Machine-learning estimates, not calculations

surrogate r2SCAN+rVV10 run on tetragonal SrS2 (112) grown on β-ThCl4 (101) finished: work of separation (WoS) = 0.71 J/m^2
surrogate r2SCAN+rVV10 run on hexagonal LiPd (10-10) grown on H-phase Ti2AlN (0001) finished: work of separation (WoS) = 4.14 J/m^2
surrogate r2SCAN+rVV10 run on corundum-type Mg4Nb2O9 (0001) grown on orthorhombic YAlO3 (110) finished: work of separation (WoS) = 1.96 J/m^2
surrogate r2SCAN+rVV10 run on Pnma SrCaGe(100) on F-43m InAs(110) finished: work of separation (WoS) = 0.87 J/m^2
surrogate r2SCAN+rVV10 run on B2 LiTl (100) grown on cubic Nb3Al2C (100) finished: work of separation (WoS) = 2.1 J/m^2
surrogate r2SCAN+rVV10 run on CsCl-type YAg (100) grown on cubic Si (100) (remark: this method failed a lab check: work of separation) finished: work of separation (WoS) = 2.71 J/m^2
surrogate r2SCAN+rVV10 run on P63/mmc BaAgP(0001) on P63mc BeO(0001)A finished: work of separation (WoS) = 0.83 J/m^2
surrogate r2SCAN+rVV10 run on tetragonal YSi2 (001) grown on monoclinic ZrTe3 (001) finished: work of separation (WoS) = 0.54 J/m^2
surrogate r2SCAN+rVV10 run on B1 NdTe (100) grown on 6H SiC (0001)B (remark: this method failed a lab check: work of separation) finished: work of separation (WoS) = 2.53 J/m^2
surrogate r2SCAN+rVV10 run on P63mc MgTe(11-20) on C2/c LaNbO4(010) finished: work of separation (WoS) = 0.83 J/m^2
surrogate r2SCAN+rVV10 run on orthorhombic PtSi (101) grown on α-GaGeTe (0001) (remark: this method failed a lab check: work of separation) finished: work of separation (WoS) = 0.62 J/m^2
surrogate r2SCAN+rVV10 run on Fd-3m LuRh2(110) on Fm-3m CoSi2(110) finished: work of separation (WoS) = 4.19 J/m^2